Wherever a method is named below, the value is a machine-learned estimate of what it would give, not a calculation or measurement. Some random noise has been added.

With exchange and correlation described by surrogate HSE, the binding energy Eb (positive = bound) for neutral pair from neutral constituents for Be on Al's site next to interstitial Li in wurtzite AlN (P63mc) is 5.11 eV.
In the case of a Pd_Al-In_Al pair in AlN, the association energy (neutral pair from neutral constituents, positive means attraction) from surrogate HSE is 0.7 eV.
The binding energy E_b (neutral defects, positive means attraction) that surrogate HSE assigns to the v_Cu–Ag_Cu pair in Cu2O (#224) is 0.2 eV.
Note that the surrogate HSE complex binding energy for neutral defects (positive = bound) for the C_O–F_O complex in θ-Al2O3 (No. 12) is 3.1 eV.
For a system consisting of the Oᵢ-Wᵢ associate in zinc-blende cadmium telluride, the surrogate HSE binding energy for neutral pair from neutral constituents (positive means attraction) is about 4.02 eV.
Using surrogate HSE, we find that the association energy (> 0 is attractive) for neutral defects for Al on Y's site next to interstitial Ag in cubic Y2O3 (Ia-3) is about 1.58 eV.
Result for a S-for-C substitution next to a Ti-for-Si substitution (S_{C}–Ti_{Si}) in 3C-silicon carbide (F4̄3m), surrogate HSE level, binding energy (positive if they attract) (between neutral defects): 1.59 eV.
For the pairing energy (> 0 is attractive) for neutral defects of the As_W-v_W complex in 2H-WSe₂, surrogate HSE yields 0.6 eV.
For Sb on O's site next to Sr on Sn's site in alpha-SnO (P4/nmm), the surrogate HSE association energy (neutral pair from neutral constituents, isolated defects minus complex) is about -0.2 eV.
The table lists the surrogate HSE pair stabilization energy (energy saved by combining two neutral defects into a neutral complex) for monolayer WS2 with a single Bi atom replacing S sitting right next to a single Br atom replacing S as about 1.2 eV.
If you need the pairing energy (energy cost of separating the pair) for neutral pair from neutral constituents for Cr on Zn's site next to interstitial Ni in wurtzite ZnO (P63mc), surrogate HSE gives 1.0 eV.
Applied to the Na interstitial neighboring Be incorporated on the Zn sublattice in ZnTe, surrogate HSE gives the binding energy (positive if they attract) (between neutral defects) as 0.79 eV.
